Rough figures, taken from calculations and perturbed at random

| formula | space group | system | functional | (+3/+1) level measured from the valence band maximum [eV] |
|---|---|---|---|---|
| monoclinic HfO2 | P21/c | nearest-neighbour configuration of a single H interstitial and the C-on-O substitution | approximate HSE06 | 2.98 |